Estimated by a model fitted to DFT

1. 4H-carborundum, Al–P defect pair (Al_{C}–P_{Si}): ML-hybrid DFT (HSE06) binding energy (positive if they attract) (Al_C(0) + P_Si(+1) → Al_C–P_Si(+1)) 0.94 eV
2. monoclinic hafnium(IV) oxide, Lu–Mg defect pair (Lu_{Hf}–Mg_{Hf}): ML-predicted hybrid DFT (HSE06) binding energy (positive if they attract) (Lu_Hf(-1) + Mg_Hf(-2) → Lu_Hf–Mg_Hf(-3)) -0.33 eV